Q: What does ML-r2SCAN+rVV10 give for InPbRbCl6 (space group P-31c) (T = 300 K)?
A: The lattice thermal conductivity κ_l in the absence of isotopic disorder is 0.54 W/m·K.

Q: What does ML-DFT-r2SCAN give for Pr4K5Si4O16F (space group I-4) (T = 300 K)?
A: The lattice thermal conductivity κ_l in the absence of isotopic disorder is 2.13 W/m·K.